* glassy S34Sb7Se55Te4: ML-r2SCAN with HSE06's shift (remark: a learned potential made the glass; this method failed a lab check) predicted Tauc gap 1.43 eV